Estimates, from a fitted model

Columns: ML-estimated θ_D [K]; ML-estimated fusion temperature [K]; ML-estimated modulus of elasticity [GPa]; ML-estimated volume per atom [Å³/atom]; ML-estimated thermal conductivity λ [W/(m K)]
DyLa2 [Fd-3m, cubic] is 150, 1265, 42.1, 35, 9.2
TbNb6Se8 is 275, 1844, 123, 21, 1.68
Mn0.98Co0.02S2 [Pa-3, cubic] is 353, 1245, 91, 18.9, 3.49
V0.133Mn2.527Rh5Ge2 is 316, 1633, 177, 13.8, 16.8
LiOs2O6 is 405, 1431, 192, 10.9, 8.8
K2Hf2Te4Pd3Se4 is 152, 1128, 36.4, 27, 0.89
BaNi2Sb2 is 207, 1369, 64, 23, 15.3
Re3Ge6.5Ga0.5 [Cmcm, orthorhombic] is 428, 1557, 265, 15.5, 10.1
TiPd2Pb is 176, 1475, 74, 16.9, 7.0
Tl4As2O7 is 165, 840, 28.5, 18.7, 1.20
Ba4Si20Pt3 is 360, 1444, 120, 20, 8.3
ErVPt is 232, 1909, 127, 18.5, 4.72
CaBa2Sb2 [P4/nmm, tetragonal] is 174, 1502, 39.7, 40, 1.14
Ca2Cr is 243, 1077, 29.0, 32, 8.4
CuTe0.27Rh2Se3.73 is 193, 1209, 65, 19.3, 1.69
TmSi2Ir3 is 342, 2323, 265, 15.5, 13.4
Ti3AlGe2 [P63/mmc, hexagonal] is 491, 1860, 200, 16.0, 9.0
MnGe2Sn is 292, 847, 103, 18.1, 10.7
EuCu2Si1.5Ge0.5 [I4/mmm, tetragonal] is 308, 1442, 134, 16.8, 27.3
LaAl2Si2 is 375, 1451, 104, 22, 33.4
SmRu4Ge12 is 356, 1451, 170, 17.0, 3.08
BiSiSe3 is 189, 1010, 40.8, 27, 1.04
CeLu15Ni2Ir6 is 176, 1541, 75, 23, 1.84
Ru4Sb2S is 279, 1570, 165, 16.2, 5.3
NdCu2Sb2 is 245, 1394, 83, 21, 19.1
CdSb2Pb3O9 is 284, 1320, 107, 14.2, 1.34
Ni0.85V1.98Cr0.02Se4 is 272, 1308, 99, 17.8, 2.39
Te2AuF is 158, 737, 42.7, 23, 1.04
YNi6Ta6 is 318, 1827, 223, 15.2, 12.3
V2PtS6 is 282, 1271, 71, 17.6, 13.0
C2MnIr is 386, 1750, 252, 10.2, 22.1
La3ZrAs5 is 272, 2038, 111, 24, 6.4